ML-r²SCAN+rVV10 predicts that Mo2B(101) (CuAl2 structure) covered by Ir(001) (remark: this method failed a lab check) has a work of separation of 5.75 J/m². ML-r²SCAN+rVV10 predicts that Hf-terminated SrHfO3(101) (orthorhombic perovskite structure) covered by Pb(001) (remark: this method failed a lab check) has a work of separation of 0.58 J/m². ML-r²SCAN+rVV10 gives ZrO2(101) (tetragonal zirconia structure) covered by Pt3Sn(111) (remark: this method failed a lab check) a work of separation of 0.97 J/m². ML-r²SCAN+rVV10 gives Ti-terminated Ti2GaC(0001) (211 MAX structure) covered by Au(001) (remark: this method failed a lab check) a work of separation of 4.45 J/m². ML-r²SCAN+rVV10 gives TiAl-terminated Ti3AlN(001) (antiperovskite structure) covered by Re(0001) (remark: this method failed a lab check) a work of separation of 4.09 J/m². ML-r²SCAN+rVV10 gives V2O5(001) (shcherbinaite structure) covered by TiN(001) (remark: this method failed a lab check) a work of separation of 1.70 J/m². ML-r²SCAN+rVV10 predicts that TiN(001) on Na2O(111) (antifluorite structure) (remark: this method failed a lab check) has a work of separation of 0.62 J/m². ML-r²SCAN+rVV10 predicts that N-terminated Ta2N(0001) (ε-Fe2N structure) covered by Al3Sc(111) (remark: this method failed a lab check) has a work of separation of 2.60 J/m². ML-r²SCAN+rVV10 predicts that Ti-terminated Ti2AlC(0001) (211 MAX structure) covered by Au(111) (remark: this method failed a lab check) has a work of separation of 4.42 J/m². ML-r²SCAN+rVV10 gives CuZn(110) on TiSi2(001) (C54 structure) (remark: this method failed a lab check) a work of separation of 2.79 J/m². ML-r²SCAN+rVV10 gives NbB(111) (CrB structure) covered by CuZn(110) (remark: this method failed a lab check) a work of separation of 3.35 J/m². ML-r²SCAN+rVV10 predicts that NbB(111) (CrB structure) covered by Ni(111) (remark: this method failed a lab check) has a work of separation of 4.63 J/m². ML-r²SCAN+rVV10 predicts that B-terminated ReB2(0001) (rhenium diboride structure) covered by Sb(0001) (remark: this method failed a lab check) has a work of separation of 0.50 J/m². ML-r²SCAN+rVV10 predicts that LaInO3(100) (orthorhombic perovskite structure) covered by Mo(110) (remark: this method failed a lab check) has a work of separation of 2.73 J/m². ML-r²SCAN+rVV10 predicts that Ni(111) on ZnTiO3(0001) (ilmenite structure) (remark: this method failed a lab check) has a work of separation of 1.28 J/m². ML-r²SCAN+rVV10 predicts that Pb(001) on ZnF2(100) (rutile structure) (remark: this method failed a lab check) has a work of separation of 0.27 J/m². ML-r²SCAN+rVV10 gives YAlO3(100) (orthorhombic perovskite structure) covered by Al3Sc(111) (remark: this method failed a lab check) a work of separation of 1.36 J/m². ML-r²SCAN+rVV10 gives Tl(0001) on Ti2N(101) (anti-rutile structure) (remark: this method failed a lab check) a work of separation of 1.83 J/m². ML-r²SCAN+rVV10 predicts that CaMoO4(001) (scheelite structure) covered by Pb(111) (remark: this method failed a lab check) has a work of separation of 0.32 J/m². ML-r²SCAN+rVV10 gives Mo2C(110) (ζ-Fe2N structure) covered by TiAl(101) (remark: this method failed a lab check) a work of separation of 4.21 J/m². ML-r²SCAN+rVV10 gives LaGaO3(010) (orthorhombic perovskite structure) covered by Nb(110) (remark: this method failed a lab check) a work of separation of 3.21 J/m². ML-r²SCAN+rVV10 gives CoAl(110) on HfSiO4(101) (zircon structure) (remark: this method failed a lab check) a work of separation of 1.36 J/m². ML-r²SCAN+rVV10 predicts that TaN(001) (rock salt structure) covered by Pd(111) (remark: this method failed a lab check) has a work of separation of 3.77 J/m². ML-r²SCAN+rVV10 gives CaWO4(112) (scheelite structure) covered by Ir(111) (remark: this method failed a lab check) a work of separation of 0.77 J/m².